Machine-learning estimates, not calculations

When a Fe–Zn defect pair (Fe_Al–Zn_Al) in zincblende AlAs (space group F-43m) is calculated with estimated DFT-HSE06, the complex binding energy (energy released on pairing) for Fermi level in the middle of the gap is 0.03 eV.
We ran ML-DFT-HSE06 on a Se–Sr defect pair (Se_O–Sr_Hf) in monoclinic HfO2 (space group P21/c) and found that its complex binding energy (energy released on pairing) for (Se_O–Sr_Hf)[4+] formed from Se_O[4+] + Sr_Hf[0] is 3.29 eV.
We ran ML-DFT-HSE06 on As on Ga's site next to Ca on Ga's site in beta-Ga2O3 (space group C2/m) and found that its complex binding energy (energy released on pairing) for neutral pair from neutral constituents is 2.66 eV.
When Fe on Ga's site next to Mn on Ga's site in wurtzite GaN (space group P63mc) is calculated with ML-predicted DFT-HSE06, the complex binding energy (energy released on pairing) for Fermi level at the valence band maximum is 0.06 eV.
We ran ML-estimated DFT-HSE06 on a W–O defect pair (W_La–O_i) in A-La2O3 and found that its complex binding energy (energy released on pairing) for (W_La–O_i)[1+] formed from W_La[3+] + O_i[2−] is 1.56 eV.
When an As–N defect pair (As_Si–N_i) in α-quartz SiO2 is calculated with estimated DFT-HSE06, the complex binding energy (energy released on pairing) for (As_Si–N_i)[0] formed from As_Si[1+] + N_i[1−] is 2.57 eV.
When a C–Be defect pair (C_Ti–Be_i) in rutile TiO2 (space group P42/mnm) is calculated with ML-DFT-HSE06, the complex binding energy (energy released on pairing) for (C_Ti–Be_i)[1+] formed from C_Ti[0] + Be_i[1+] is 1.18 eV.
We ran ML-predicted DFT-HSE06 on Na on Ga's site next to Y on Ga's site in CuAu-I ordered InGaAs2 (space group P-4m2) (an ordered alloy) and found that its complex binding energy (energy released on pairing) for neutral pair from neutral constituents is 0.1 eV.
We ran surrogate DFT-HSE06 on a C–Ti defect pair (C_O–Ti_Sn) in rutile SnO2 (space group P42/mnm) and found that its complex binding energy (energy released on pairing) for (C_O–Ti_Sn)[2+] formed from C_O[2+] + Ti_Sn[0] is 0.7 eV.
We ran ML-estimated DFT-HSE06 on an Al–Cu defect pair (Al_Si–Cu_Si) in beta-SiC and found that its complex binding energy (energy released on pairing) for (Al_Si–Cu_Si)[3−] formed from Al_Si[1−] + Cu_Si[2−] is -0.77 eV.
We ran ML-estimated DFT-HSE06 on P on Si's site next to interstitial Cu in diamond cubic Si (space group Fd-3m) and found that its complex binding energy (energy released on pairing) for (P_Si–Cu_i)[2+] formed from P_Si[1+] + Cu_i[1+] is -0.46 eV.
When a F–Ga defect pair (F_S–Ga_Mo) in molybdenite (MoS2) (space group P63/mmc) is calculated with ML-estimated DFT-HSE06, the complex binding energy (energy released on pairing) for (F_S–Ga_Mo)[1−] formed from F_S[0] + Ga_Mo[1−] is 1.53 eV.
We ran ML-estimated DFT-HSE06 on Nb on Mg's site next to Sc on Mg's site in MgO (space group Fm-3m) and found that its complex binding energy (energy released on pairing) for (Nb_Mg–Sc_Mg)[1−] formed from Nb_Mg[0] + Sc_Mg[0] + e⁻ is 0.74 eV.
When a Re–H defect pair (Re_Zr–H_i) in m-ZrO2 is calculated with ML-estimated DFT-HSE06, the complex binding energy (energy released on pairing) for (Re_Zr–H_i)[1+] formed from Re_Zr[0] + H_i[1+] is 0.19 eV.
When a Ge–Sc defect pair (Ge_In–Sc_In) in bixbyite In2O3 is calculated with ML-predicted DFT-HSE06, the complex binding energy (energy released on pairing) for Fermi level in the middle of the gap is 0.03 eV.
When an O–Ta defect pair (O_N–Ta_B) in hexagonal BN is calculated with ML-predicted DFT-HSE06, the complex binding energy (energy released on pairing) for (O_N–Ta_B)[3+] formed from O_N[1+] + Ta_B[2+] is -1.56 eV.